{"formula": "monoclinic Ag2MgSnS4", "sg": "P21", "xc": "ML-r2SCAN+rVV10 and r2SCAN", "electron polaron mass [m_e]": 0.224}
{"formula": "orthorhombic ZnH(OH)", "sg": "Cmc21", "xc": "ML-r2SCAN", "electron polaron mass [m_e]": 0.68}
{"formula": "triclinic ScCuW2O8", "sg": "P-1", "xc": "ML-r2SCAN", "electron polaron mass [m_e]": 3.70}
{"formula": "orthorhombic SrScAlTe2O2", "sg": "Pnma", "xc": "ML-r2SCAN", "electron polaron mass [m_e]": 1.56}